ML estimates (not first-principles results):

Calculations on melt-quenched amorphous In-Si-O (cation ratio In:Si = 51:49) with ML-DFT (r2SCAN) (remark: a learned potential made the glass) yield a total dielectric constant (electronic + ionic) of 9.4.